Estimates for ideal, clean interfaces

ML-predicted r2SCAN+rVV10 predicts that a film of Fm$\bar{3}$m CaO (100) on Cmce P (010) has a W$_{sep}$ of 0.4 J/m^2.
ML-predicted r2SCAN+rVV10 gives C2/m SrBi2O4(100) on Fm-3m PbSe(110) a W$_{sep}$ of 0.4 J/m^2.
ML-predicted r2SCAN+rVV10 predicts that a film of P$\bar{6}$2m CaP (10$\bar{1}$0) on Fm$\bar{3}$m ThO$_2$ (110) has a W$_{sep}$ of 1.2 J/m^2.
ML-predicted r2SCAN+rVV10 gives Pnma MoO3(100) on P4/nmm LaCuOSe(100) a W$_{sep}$ of 0.7 J/m^2.